Estimated by a model fitted to DFT

Formula & Method & Remark & Ideal work of separation (W$_{sep}$) [J/m^2] \\
\hline
LaGa$_2$ (0001) (P6/mmm) on NbP (103) (I4$_1$md) & ML-r²SCAN+rVV10 & - & 2.64 \\
SrO (100) (Fm$\bar{3}$m) on BaAl$_2$O$_4$ (0001) (P6$_3$22) & ML-r²SCAN+rVV10 & - & 1.56 \\
LaPd$_3$ (110) (Pm$\bar{3}$m) on LaPb$_3$ (100) (Pm$\bar{3}$m) & ML-r²SCAN+rVV10 & - & 2.34 \\
Al (111) (Fm$\bar{3}$m) on Zr$_5$Te$_4$ (110) (I4/m) & ML-r²SCAN+rVV10 & - & 1.15 \\
PrPt$_2$ (111) (Fd$\bar{3}$m) on BaPd (010) (Cmcm) & ML-r²SCAN+rVV10 & - & 1.77 \\
NbPd$_3$ (112) (I4/mmm) on TiAl (001) (P4/mmm) & ML-r²SCAN+rVV10 & - & 4.46 \\
Tc (10$\bar{1}$1) (P6$_3$/mmc) on Bi$_{12}$GeO$_{20}$ (110) (I23) & ML-r²SCAN+rVV10 & this method failed a lab check: work of separation & 2.43 \\
ZrSiS (001) (P4/nmm) on Ba$_2$OTe (001) (P4/nmm) & ML-r²SCAN+rVV10 & this method failed a lab check: work of separation & 0.49 \\
Ni$_3$N (0001) (P6$_3$22) on Ag (100) (Fm$\bar{3}$m) & ML-r²SCAN+rVV10 & - & 2.95 \\
Ti$_2$Se (100) (Pnnm) on InBi (001) (P4/nmm) & ML-r²SCAN+rVV10 & - & 1.82 \\
BaMg$_2$Sb$_2$ (10$\bar{1}$1) (P$\bar{3}$m1) on FeSe$_2$ (010) (Pnnm) & ML-r²SCAN+rVV10 & - & 0.6 \\
Ba$_3$SiO$_5$ (001) (I4/mcm) on CaPtO$_3$ (110) (Cmcm) & ML-r²SCAN+rVV10 & - & 1.43 \\
ThN (100) (Fm$\bar{3}$m) on Pd$_3$S (001) (Cmcm) & ML-r²SCAN+rVV10 & - & 3.22 \\
CoB (110) (Pnma) on Na (100) (Im$\bar{3}$m) & ML-r²SCAN+rVV10 & - & 1.82 \\
ScNi$_2$ (100) (Fd$\bar{3}$m) on NbN (100) (Fm$\bar{3}$m) & ML-r²SCAN+rVV10 & - & 2.55 \\
P4/mmm TaRu(110) on Fm-3m NdTe(100) & ML-r²SCAN+rVV10 & - & 2.28 \\